Estimated by a model fitted to DFT

[surrogate r²SCAN+rVV10] tetragonal MnIr (101) with a tetragonal YSi2 (103) overlayer: work of separation per unit area = 3.1 J m-2
[surrogate r²SCAN+rVV10] cubic LaH2 (111) with a fcc Cu (100) overlayer: work of separation per unit area = 1.93 J m-2
[surrogate r²SCAN+rVV10] Fm-3m Ca(110) on Fm-3m Co2FeAl(110): work of separation per unit area = 2.27 J m-2
[surrogate r²SCAN+rVV10] t-HfO2 (101) with a cubic SrTl (111) overlayer (remark: this method failed a lab check: work of separation): work of separation per unit area = 1.11 J m-2
[surrogate r²SCAN+rVV10] chalcopyrite AgAlTe2 (110) with a tetragonal Mo2B (211) overlayer (remark: this method failed a lab check: work of separation): work of separation per unit area = 1.76 J m-2
[surrogate r²SCAN+rVV10] tetragonal CdAs2 (100) with a hexagonal BaAgP (0001) overlayer: work of separation per unit area = 1.61 J m-2
[surrogate r²SCAN+rVV10] monoclinic Ga2Se3 (010) with a tetragonal CuGaSe2 (110) overlayer: work of separation per unit area = 1.14 J m-2
[surrogate r²SCAN+rVV10] orthorhombic V2C (110) with a fluorite-type DyH2 (110) overlayer: work of separation per unit area = 3.04 J m-2
[surrogate r²SCAN+rVV10] trigonal Ti6O (0001) with a CrSi2-type NbGe2 (0001) overlayer: work of separation per unit area = 4.74 J m-2
[surrogate r²SCAN+rVV10] cubic AlP (110) with an orthorhombic Pd3Te2 (010) overlayer (remark: this method failed a lab check: work of separation): work of separation per unit area = 1.12 J m-2
[surrogate r²SCAN+rVV10] orthorhombic SnS (100) with a tetragonal YPO4 (100) overlayer: work of separation per unit area = 0.38 J m-2
[surrogate r²SCAN+rVV10] Cu (001) in contact with Si3N4 (10−10) (α-silicon nitride type) (remark: this method failed its lab check): interface separation energy = 2.25 J m-2
[surrogate r²SCAN+rVV10] Pt3Sn (111) in contact with aluminium diboride-structured YB2 (10−11) (remark: this method has passed no lab check, and failed one on pairs that react): interface separation energy = 3.24 J m-2
[surrogate r²SCAN+rVV10] tetragonal ZrH2 (101) with an orthorhombic PdSi (011) overlayer: work of separation per unit area = 2.39 J m-2
[surrogate r²SCAN+rVV10] Ag (111) in contact with cubic perovskite-structured SrMoO3 (110) (remark: this method has passed no lab check, and failed one on pairs that react): interface separation energy = 1.01 J m-2
[surrogate r²SCAN+rVV10] R-3m PtTe(0001) on Cmcm Ta3N5(001) (remark: this method failed a lab check: work of separation): work of separation per unit area = 0.8 J m-2